{"compound": "Y8CoRhPd6Si8", "space_group": "F-43m", "system": "(331) surface", "method": "ML-r2SCAN+rVV10", "surface energy γ [J/m^2]": 1.63}
{"compound": "Sr2Mg3Ga4Si2As10", "space_group": "R-3, No. 148", "system": "at 300 K", "method": "ML-r2SCAN+rVV10", "lattice thermal conductivity κ_pure of isotopically pure material [W/m-K]": 1.56}
{"compound": "YScO3/CaSnO3 interface (substrate: K0.5Ag0.5TaO3(001))", "method": "an ML model of a dielectric-dependent hybrid + SOC", "remark": "this method failed a lab check", "conduction band offset E_c(second layer) − E_c(first layer) [eV]": -2.61}
{"compound": "Al(110)/ML SnS2", "method": "ML-r2SCAN+rVV10", "unrelaxed interfacial cleavage energy [J/m^2]": 7.56}
{"compound": "amorphous Si97K3 oxide", "method": "ML-r2SCAN+rVV10", "remark": "a learned potential made the glass", "formation energy E_f [eV atom⁻¹]": -2.97}
{"compound": "Cs2SnS3", "space_group": "P21/c", "system": "temperature: 300", "method": "ML-r2SCAN+rVV10", "isotopically pure average lattice thermal conductivity at 300 K (r2SCAN, BTE) [W/m-K]": 0.35}
{"compound": "Ni9GaAl2", "space_group": "P4/mmm, No. 123", "method": "ML-r2SCAN meta-GGA", "estimated E_gap [eV]": 0.00}
{"compound": "BeGaBO4", "space_group": "I-4, No. 82", "method": "ML-r2SCAN meta-GGA", "isotopically pure average lattice thermal conductivity at 300 K (r2SCAN, BTE) [W/m-K]": 45}